Estimated by a model fitted to DFT

{"compound": "hexagonal GaN(11-20) grown on tetragonal ZnGa₂S₄(100)", "method": "ML-predicted r2SCAN+rVV10", "W_sep [J/m²]": 0.5}
{"compound": "V(110) in contact with HfSi₂(111)", "method": "ML-predicted r2SCAN+rVV10", "remark": "this method has passed no lab check, and failed one on pairs that react", "W_sep [J/m²]": 4.55}
{"compound": "hexagonal Mg(10-10) grown on hexagonal Os(10-11)", "method": "ML-predicted r2SCAN+rVV10", "W_sep [J/m²]": 3.48}
{"compound": "orthorhombic WTe₂(001) grown on hexagonal Dy(0001)", "method": "ML-predicted r2SCAN+rVV10", "W_sep [J/m²]": 1.73}
{"compound": "R-3m GaGeTe(0001) on P4/nmm AgLaOS(001)", "method": "ML-predicted r2SCAN+rVV10", "W_sep [J/m²]": 0.6}
{"compound": "cubic VN(100) grown on hexagonal CuScO₂(11-20)", "method": "ML-predicted r2SCAN+rVV10", "remark": "this method failed a lab check: work of separation", "W_sep [J/m²]": 1.28}
{"compound": "hexagonal LaCu₂(0001) grown on rhombohedral Cr₂O₃(0001)", "method": "ML-predicted r2SCAN+rVV10", "remark": "this method failed a lab check: work of separation", "W_sep [J/m²]": 2.93}
{"compound": "hexagonal Ti(0001) grown on tetragonal CuMnAs(001)", "method": "ML-predicted r2SCAN+rVV10", "W_sep [J/m²]": 4.25}